* As6 Be4 O21 Zn2 in P1̄: ML-r2SCAN hole Fröhlich coupling constant 8.0
* Ba7 Br2 F12 in P6̄: ML-r2SCAN hole Fröhlich coupling constant 13.8
* O4 Sb1 Ti1 in P1̄: ML-r2SCAN hole Fröhlich coupling constant 3.6
* Br1 Ca1 F1 in P4/nmm: ML-r2SCAN hole Fröhlich coupling constant 6.2
* Ce1 Ge7 O16 in P1: ML-r2SCAN hole Fröhlich coupling constant 8.8
* Ca1 O8 Sb2 Zr1 in I4̄m2: ML-r2SCAN hole Fröhlich coupling constant 5.4
* Bi2 O15 Sb4 Si1 in P1: ML-r2SCAN hole Fröhlich coupling constant 5.5
* Cu1 Te2 Y1 in Pnma: ML-r²SCAN+rVV10 and r²SCAN hole Fröhlich coupling constant 0.61
* PbCl2-type ThO₂: ML-r2SCAN hole Fröhlich coupling constant 3.4
* Be1 F2 in P4₁2₁2: ML-r2SCAN hole Fröhlich coupling constant 6.8
* Ba1 F6 Pd1 in R3̄: ML-r2SCAN hole Fröhlich coupling constant 11.5
* N4 Sc1 Tl3 in Cm: ML-r2SCAN hole Fröhlich coupling constant 0.88
* Ca1 Lu2 O4 in Fd3̄m: ML-r2SCAN hole Fröhlich coupling constant 4.4
* Ba3 C3 Ir1 N3 in P6₃/m: ML-r2SCAN hole Fröhlich coupling constant 3.3
* Na5Er4Si4O16F in I-4: ML-r2SCAN hole Fröhlich coupling constant 11.3
* F5 La1 Mn1 in P4/mmm: ML-r2SCAN hole Fröhlich coupling constant 14.1
* C3 Ga1 N1 Sn3 in P1̄: ML-r2SCAN hole Fröhlich coupling constant 0.32
* Ca2InAlS5 in C2221: ML-r2SCAN hole Fröhlich coupling constant 2.93
* C1 Ge1 in F4̄3m: ML-r2SCAN hole Fröhlich coupling constant 0.210
* K2ThO3 in P-3: ML-r2SCAN hole Fröhlich coupling constant 7.4
* F6 Ge2 Sr1 in C2/c: ML-r2SCAN hole Fröhlich coupling constant 9.2
* NaScTeSe in P63mc: ML-r²SCAN+rVV10 and r²SCAN hole Fröhlich coupling constant 1.26
* O15 P4 Si1 Y2 in P2₁2₁2: ML-r2SCAN hole Fröhlich coupling constant 9.4